Approximate values: calculated results with some random noise added.

Turning to B substituting for Si in plane 2 (site 1, 4 Si neighbors) at the a-Zr0.50Si0.50/Si interface, sample 3, the approximate r2SCAN (VASP, relaxed) ΔΦBn amounts to about 0.38 eV.
According to approximate r2SCAN+rVV10 with HSE06 band edges, the band offset CBM(MoO3) − CBM(ZrSSe) for MoO3/ZrSSe bilayer (remark: unreliable, as it has next to no gap) equals about -1.40 eV.
Estimated binding energy Eb for neutral defects (energy cost of separating the pair) for the Pt–C complex (Pt_Si–C_i) in c-elemental silicon (remark: Pt_Si–C_i(0) can rearrange into a lower defect; the host may rearrange around Pt_Si–C_i(0); Pt_Si–C_i can rearrange into a lower defect) (approximate HSE06): about 1.9 eV.
Checked the approximate r2SCAN binding energy Eb for Al_Si× + Al_Si× -> (Al_Si-Al_Si)× (energy cost of separating the pair) for Al on Si's site next to Al on Si's site in α-quartz SiO2 (P3221) and got about 0.25 eV.
With approximate r2SCAN+rVV10 with HSE06 band edges, the band offset CBM(PbSe) − CBM(NbFeSb) for PbSe(110) [Fm-3m] deposited on NbFeSb(110) [F-43m] is about -1.03 eV.
We report the approximate r2SCAN upper bound for the barrier height of long-range 3-D migration for Li_i diffusion in yttrium oxide fluoride (YOF) (R-3m, #166, rhombohedral, q = +1) (remark: The lowest form's or the saddle's largest moves, in the smaller cell and then in HSE06, add up to over 0.8 Å, so HSE06's value is less sure) as about 2.0 eV.
We report the approximate r2SCAN with HSE06 band edges n-type Schottky barrier for Au on GaN(10-10) (remark: this method failed its lab check) as about 0.94 eV.
Turning to the Sc–O complex (Sc_Si–O_i) in 4H-carborundum (P63mc, #186), the approximate HSE06 E_CBM - E(-/0) amounts to about 1.88 eV.
The E(d = 3.73 Å) − E(nearest pair) for q = -2 (lowest found) that approximate r2SCAN assigns to the S–vacancy complex (S_N–V_Ga) in α-gallium mononitride (remark: S_N–v_Ga can rearrange into a lower defect) is about 1.93 eV.
Using approximate r2SCAN+rVV10 with HSE06 band edges, we find that the band offset VBM(Bi2Te2Se) − VBM(MoSi2N4) for MoSi2N4/Bi2Te2Se bilayer (remark: this method failed a lab check: barrier for holes) is 0.43 eV.
Approximate r2SCAN | Al on Ge's site next to a vacancy of O in rutile GeO2 (P42/mnm) | binding energy Eb for Al_Ge′ + V_O•• -> (Al_Ge-V_O)• (energy cost of separating the pair) | about 0.86 eV
Approximate HSE06 | selenium occupying the nitrogen site at the boundary between the In0.25Ga0.75N layer and the underlying GaN(0001) (2.85×10¹⁴ per cm²) | impurity segregation energy (interface minus bulk GaN) | about -0.5 eV
In the case of SnS/ZrS2 bilayer (remark: unreliable, as it has next to no gap), the band offset CBM(SnS) − CBM(ZrS2) from approximate r2SCAN+rVV10 with HSE06 band edges is about 1.6 eV.
Entry for Cu as an interstitial at the interface of Si0.5Ge0.5 on Ge(001) (1.55×10¹⁴ per cm²) (remark: another sort of site lies lower; the alloy is an ordered stand-in): approximate HSE06 interfacial segregation energy (Ge bulk reference) = -0.16 eV.
